Estimates for ideal, clean interfaces

film of WC(10-10) on Cu<sub>2</sub>O(110) by ML-predicted r2SCAN+rVV10 (remark: this method failed a lab check: work of separation) → work of separation 1.7 J/m²
film of Al(100) on MnS(100) by ML-predicted r2SCAN+rVV10 (remark: this method failed a lab check: work of separation) → work of separation 0.8 J/m²
P6/mmm YB2(10-11) on P42/mnm MoO2(001) by ML-predicted r2SCAN+rVV10 → work of separation 3.4 J/m²
Im-3m Nb(100) on P63/mmc SrAgP(10-12) by ML-predicted r2SCAN+rVV10 (remark: this method failed a lab check: work of separation) → work of separation 2.3 J/m²
film of TaAs(101) on Na(100) by ML-predicted r2SCAN+rVV10 → work of separation 1.5 J/m²
film of TaB(001) on ScSb(100) by ML-predicted r2SCAN+rVV10 → work of separation 2.5 J/m²
P-6m2 WC(10-10) on P63mc KSnAs(10-10) by ML-predicted r2SCAN+rVV10 (remark: this method failed a lab check: work of separation) → work of separation 1.5 J/m²
Fe(110)/V-terminated V<sub>3</sub>Si(001) (A15 type) by ML-predicted r2SCAN+rVV10 (remark: this method has passed no lab check, and failed one on pairs that react) → work of separation 4.9 J/m²
I4/mmm WSi2(110) on Fm-3m Al(100) by ML-predicted r2SCAN+rVV10 → work of separation 2.9 J/m²
film of Pd<sub>7</sub>Se<sub>4</sub>(110) on SrBi<sub>2</sub>Ta<sub>2</sub>O<sub>9</sub>(110) by ML-predicted r2SCAN+rVV10 (remark: this method failed a lab check: work of separation) → work of separation 1.1 J/m²
film of TmAu(111) on Nb<sub>3</sub>Au(111) by ML-predicted r2SCAN+rVV10 → work of separation 3.2 J/m²
film of Nb<sub>3</sub>Si(100) on YbHg(100) by ML-predicted r2SCAN+rVV10 → work of separation 2.5 J/m²
film of Nb<sub>3</sub>Se<sub>4</sub>(10-10) on NbFeSb(110) by ML-predicted r2SCAN+rVV10 (remark: this method failed a lab check: work of separation) → work of separation 1.6 J/m²
film of Ti<sub>5</sub>Te<sub>4</sub>(110) on GaS(0001) by ML-predicted r2SCAN+rVV10 (remark: this method failed a lab check: work of separation) → work of separation 0.3 J/m²
film of ZnCr<sub>2</sub>O<sub>4</sub>(100) on BaSnO<sub>3</sub>(110) by ML-predicted r2SCAN+rVV10 → work of separation 2.1 J/m²
film of GdAlO<sub>3</sub>(001) on Y<sub>2</sub>O<sub>3</sub>(110) by ML-predicted r2SCAN+rVV10 → work of separation 2 J/m²